# Learned estimates of DFT results (not calculations)

We ran ML-HSE06+SOC on the AlP/Al0.9375Ga0.0625As0.375P0.625 interface, pseudomorphic on GaAs(001) and found that its estimated energy gap of Al0.9375Ga0.0625As0.375P0.625 is 1.9 eV. We ran ML-HSE06+SOC on Al0.1875Ga0.8125As0.875P0.125/Ge on Al0.4375Ga0.5625P(001) and found that its estimated energy gap of Ge is 0.61 eV. We ran ML-HSE06+SOC on the Al0.3125Ga0.6875As/AlAs0.5P0.5 interface, pseudomorphic on AlAs(001) and found that its estimated energy gap of AlAs0.5P0.5 is 1.9 eV. When the AlAs0.0625P0.9375/GaAs0.3125P0.6875 interface, pseudomorphic on GaP(001) is calculated with ML-HSE06+SOC, the estimated energy gap of GaAs0.3125P0.6875 is 1.9 eV. When the AlAs0.4375P0.5625/GaAs0.125P0.625Sb0.25 interface, pseudomorphic on GaAs(001) is calculated with ML-HSE06+SOC, the estimated energy gap of GaAs0.125P0.625Sb0.25 is 1.5 eV. When GaAs0.625Sb0.375/Zn0.375Cd0.625S on GaAs(110) is calculated with ML-HSE06+SOC, the estimated energy gap of Zn0.375Cd0.625S is 2.4 eV. We ran ML-HSE06+SOC on the Zn0.25Cd0.75Se/In0.8125Al0.1875As0.75Sb0.25 interface, pseudomorphic on GaSb(110) and found that its estimated energy gap of In0.8125Al0.1875As0.75Sb0.25 is 0.40 eV. When the In0.875Ga0.125As/Zn0.375Cd0.25Mg0.375Se interface, pseudomorphic on GaSb(001) is calculated with ML-HSE06+SOC, the estimated energy gap of Zn0.375Cd0.25Mg0.375Se is 2.0 eV. When CdSe/GaSb on In0.125Al0.875Sb(001) is calculated with ML-HSE06+SOC, the estimated energy gap of GaSb is 0.41 eV. When In0.5Al0.25Ga0.25As/InAs0.5P0.5 on InP(001) is calculated with ML-HSE06+SOC, the estimated energy gap of InAs0.5P0.5 is 0.8 eV. We ran ML-HSE06+SOC on In0.25Al0.75As/GaSb on In0.75Al0.25As(001) and found that its estimated energy gap of GaSb is 0.7 eV. We ran ML-HSE06+SOC on Al0.125Ga0.875As0.625P0.375/Al0.9375Ga0.0625As0.625P0.375 on GaP(001) and found that its estimated energy gap of Al0.9375Ga0.0625As0.625P0.375 is 1.8 eV. When the In0.0625Al0.5Ga0.4375N/In0.25Ga0.75N interface, pseudomorphic on Al0.5Ga0.5N(0001) is calculated with ML-HSE06+SOC, the estimated energy gap of In0.25Ga0.75N is 2.2 eV. When the In0.9375Ga0.0625As0.875P0.125/Al0.9375Ga0.0625As0.5Sb0.5 interface, pseudomorphic on AlAs(001) is calculated with ML-HSE06+SOC, the estimated energy gap of Al0.9375Ga0.0625As0.5Sb0.5 is 1.2 eV. We ran ML-HSE06+SOC on the GaAs/In0.625Al0.3125Ga0.0625As0.1875P0.8125 interface, pseudomorphic on AlAs0.75P0.25(001) and found that its estimated energy gap of In0.625Al0.3125Ga0.0625As0.1875P0.8125 is 1.9 eV. We ran ML-HSE06+SOC on the CdSe/GaSb interface, pseudomorphic on In0.25Al0.75Sb(001) and found that its estimated energy gap of GaSb is 0.36 eV. When the In0.6875Al0.3125P/In0.625Ga0.375As interface, pseudomorphic on Sn(110) is calculated with ML-HSE06+SOC, the estimated energy gap of In0.625Ga0.375As is 0.12 eV. When the In0.625Ga0.375P/In0.3125Al0.6875As interface, pseudomorphic on In0.25Al0.75As(001) is calculated with ML-HSE06+SOC, the estimated energy gap of In0.3125Al0.6875As is 1.9 eV. When Si0.71875Ge0.28125/Si0.375Ge0.625 on MgS0.6875Se0.3125(110) is calculated with ML-HSE06+SOC, the estimated energy gap of Si0.375Ge0.625 is 0.6 eV. When the In0.625Al0.3125Ga0.0625As0.75P0.25/InP interface, pseudomorphic on InP(110) is calculated with ML-HSE06+SOC, the estimated energy gap of InP is 1.4 eV. When the Cd0.6875Mg0.3125S/GaSb interface, pseudomorphic on AlAs0.25Sb0.75(001) is calculated with ML-HSE06+SOC, the estimated energy gap of GaSb is 0.7 eV. We ran ML-HSE06+SOC on Ge0.9375Sn0.0625/Si0.1875Ge0.6875Sn0.125 on Si0.75Ge0.25(001) and found that its estimated energy gap of Si0.1875Ge0.6875Sn0.125 is 0.41 eV. When In0.5625Ga0.4375As/Hg0.5Zn0.5Se on InP(110) is calculated with ML-HSE06+SOC, the estimated energy gap of Hg0.5Zn0.5Se is 0.9 eV. When the In0.5625Al0.4375As0.75Sb0.25/InAs0.8125P0.1875 interface, pseudomorphic on InAs0.5625Sb0.4375(001) is calculated with ML-HSE06+SOC, the estimated energy gap of InAs0.8125P0.1875 is 0.23 eV.